A machine-learned model estimated all of the following values to approximate the stated functional; they are not calculations or measurements. Some random noise has been added.

For the Zr_i defect sitting between the ZrPt3 film and the SiGe(110) surface (remark: an idealized interface), the interface segregation energy (lowest-energy interface site minus semiconductor bulk site) expected from ML-predicted r²SCAN is -2.4 eV.
Applied to the VGe2 (CrSi2 type)/Si(110) heterointerface hosting the Mo interstitial (remark: an idealized interface), ML-predicted r²SCAN gives the interfacial dopant segregation energy as -2.4 eV.
Q: What is the ML-predicted r²SCAN interfacial segregation energy (energy at the preferred interface site, taking the semiconductor interior as zero) for Ga on a host lattice site at the Si(110) face beneath a layer of La2Ni3 (relaxed from COD 1540869) (remark: an idealized interface)? A: about -1.19 eV.
The energy of segregation (dopant at the optimal interface site minus dopant in the semiconductor) obtained with ML-predicted r²SCAN for a single Zn atom replacing Si at the interface that Si(111) forms with CrGe (FeSi type) (remark: an idealized interface) is -1.9 eV.
If ML-predicted r²SCAN is used for interstitial Zn at the junction of Zr0.7La0.3O1.85 and Si(100) (remark: an idealized interface; a learned potential made the glass), the resulting segregation energy (dopant energy at the best interface site minus that inside the semiconductor) is -1.2 eV.
For Pt at an interstitial site at the buried interface of Y0.8Al0.2O1.5-covered Si(100) (remark: an idealized interface; a learned potential made the glass), the segregation energy (minimum dopant energy over interface sites minus its energy within the semiconductor) at the ML-predicted r²SCAN level of theory is about -0.7 eV.
The predicted segregation energy (dopant energy at the best interface site minus that inside the semiconductor) for Ta at an interstitial site in the interfacial region of W/Si(110) (remark: an idealized interface), using ML-predicted r²SCAN, is -1.8 eV.
Turning to substitutional Bi on the Ge site at the interface between CaSi and Ge(110) (remark: an idealized interface), the ML-predicted r²SCAN solute segregation energy (energy with the dopant at its preferred interface site less that with it in the semiconductor) amounts to -1.2 eV.
Evaluating the segregation energy (minimum dopant energy over interface sites minus its energy within the semiconductor) for the Fe interstitial at the interface of Cu3Se2 on Si(110) (remark: an idealized interface) with ML-predicted r²SCAN gives about -1.3 eV.
The value we adopt for the ML-predicted r²SCAN solute segregation energy (energy with the dopant at its preferred interface site less that with it in the semiconductor) of YB12 on SiGe(110) with a single Mg atom replacing Si at the interface (remark: an idealized interface) is -0.8 eV.
System: the Al interstitial at the interface that Si(111) forms with V3Ge (remark: an idealized interface); functional: ML-predicted r²SCAN; best-site segregation energy (interface minus semiconductor interior): -3.1 eV.
Checked the ML-predicted r²SCAN interface segregation energy (referenced to the dopant inside the semiconductor, negative if the best interface site attracts it) for a substitutional Sn atom at the Si(100) face beneath a layer of CuAl2 (remark: an idealized interface) and got -0.45 eV.
As for Y (hcp) on Si(110) with the Te-on-Si substitution at the interface (remark: an idealized interface), the segregation energy (best interface site versus semiconductor bulk, negative values favour pile-up) with ML-predicted r²SCAN comes out at about -2.1 eV.
The segregation energy (final minus initial energy as the dopant leaves the semiconductor interior for the best interface site) obtained with ML-predicted r²SCAN for one Bi atom in place of a host Si atom at the buried interface of Ta0.7Ga0.3O2.2-covered Si(100) (remark: an idealized interface; a learned potential made the glass) is -0.7 eV.
With ML-predicted r²SCAN, the interfacial dopant segregation energy for an interstitial W atom at the boundary between Ge(100) and a film of Au2Ga (relaxed from COD 1510410) (remark: an idealized interface) is -2.6 eV.
